Calculated results with some random noise added

| Compound | Space group | System | Method | Remark | Result |
|---|---|---|---|---|---|
| 4H-SiC | - | P substituting for Si and a single Si vacancy side by side | approximate HSE06 | P_Si–v_Si can rearrange into a lower defect; v_Si can rearrange into a lower defect | E_B (neutral) 2.33 eV |
| wurtzite GaN | P63mc | nearest-neighbor pair of Li substituting for Ga and a C atom occupying a N site | approximate HSE06 | C_N–Li_Ga can rearrange into a lower defect | binding energy (positive if they attract) (Fermi level at the conduction band's bottom) -1.88 eV |
| Hf0.5Zr0.5O2 in hafnia's polar orthorhombic form, with Hf and Zr in alternate (001) planes | - | F at a site normally held by O adjacent to substitutional Si on the Hf site | approximate HSE06 | - | neutral-state association energy 1.32 eV |
| bixbyite In2O3 | Ia-3 | H_i-H_i pair | approximate HSE06 | - | binding energy of the complex formed via H_i(+1) + H_i(+1) → H_i–H_i(+2) -0.44 eV |
| molybdenite (MoS2) | P63/mmc | nearest-neighbor pair of a S vacancy and Re replacing a Mo atom | approximate HSE06 | the donor level of Re_Mo is probably too deep | complex binding energy for total charge -1 0.49 eV |
| diamond (C) | - | first-neighbour pair formed by Mg at a site normally held by C and a single As atom replacing C | approximate HSE06 | - | fixed-charge binding energy (q = -1) 2.11 eV |
| sapphire (Al2O3) | - | O_i-O_i pair | approximate HSE06 | - | binding energy (positive if they attract) (O_i(-2) + O_i(0) → O_i–O_i(-2)) 0.97 eV |
| tungstenite (WS2) | P63/mmc | single W vacancy adjacent to Ta occupying one W site | approximate HSE06 | Ta_W–v_W(-3) may not be converged | binding energy (positive if they attract) (Ta_W(-1) + v_W(-2) → Ta_W–v_W(-3)) -1.23 eV |
| rhombohedral perovskite LaAlO3 | - | complex of Ca substituting for La and substitutional F on the O sublattice | approximate HSE06 | - | energy lowering upon pairing, Ca_La(0) + F_O(+1) → Ca_La–F_O(+1) 0.46 eV |
| Cu2O | Pn-3m | 1NN complex of Cl on the O sublattice with one Na atom in place of a host Cu atom | approximate HSE06 | - | fixed-charge binding energy (q = +1) 0.27 eV |
| zinc-blende CdTe | - | vacancy of Cd next to a vacancy of Te | approximate HSE06 | - | binding energy (positive if they attract) (v_Cd(0) + v_Te(+2) → v_Cd–v_Te(+2)) 0.56 eV |
| monoclinic HfO2 | P21/c | C at an O site paired with W substituting for Hf | approximate HSE06 | the host may rearrange around C_O–W_Hf(+7); C_O–W_Hf(+7) may not be converged; C_O–W_Hf can rearrange into a lower defect | stabilization energy of the pair in C_O(+5) + W_Hf(+2) → C_O–W_Hf(+7) -1.35 eV |